Rough figures, taken from calculations and perturbed at random

crystal & system & theory & E_bind (Ta_Zr• + V_O× ⇌ (Ta_Zr–V_O)•, isolated defects minus complex) [eV] \\
\hline
monoclinic ZrO2 & complex of an oxygen-site vacancy and tantalum at the zirconium position & approximate DFT-HSE06 & 0.36 \\